# Learned estimates of DFT results for known or invented materials (not first-principles results)

film of Ti3Mn on amorphous ZrO2, interfacial oxygen 7 nm⁻² by ML-DFT-r2SCAN (remark: a learned potential made the glass) → unrelaxed work of separation 3.71 J/m²
amorphous La59W41 by ML-DFT-r2SCAN (remark: a learned potential made the glass) → density 9.24 g/cm³
amorphous 63HfO2·21.9La2O3·15.1B2O3 by ML-r2SCAN+rVV10 (remark: a learned potential made the glass) → formation energy -3.56 eV/atom
amorphous 88.7La2O3·11.3HfO2 by ML-r2SCAN+rVV10 (remark: a learned potential made the glass) → formation energy -3.67 eV/atom